Output of a DFT surrogate for materials that may not exist (not calculations)

ML-DFT-r2SCAN gives Bi3 Ca2 Ga3 O19 Ti4 in Pnma a hole density of states mass of 5.7 m_e.